Values estimated by a neural network for real and hypothetical materials

With ML-r2SCAN with HSE06 band edges, we obtain for Ge on P's site in Sr3Al2P4 (C2/c) (remark: further charges may be stable) a trap level Et − Ev (1+/0) of 0.29 eV. Calculations on tetragonal DyRhIn5 (P4/mmm) with ML-DFT (r2SCAN) yield an electron-phonon resistivity at 300 K of 13.5 μΩ·cm. With ML-r2SCAN+rVV10 with HSE06 band edges, we obtain for an oxygen dopant on a nitrogen site (O_N) in tetragonal ThNBr (P4/nmm) (in the growth that favours it most) (remark: further charges may be stable) a formation energy (EF = Eg/2) of -1.66 eV. With ML-DFT (r2SCAN), we obtain for the interface between VSi and a-SiO2 (remark: a learned potential made the glass; this method failed a lab check) a WF_eff of 4.35 eV.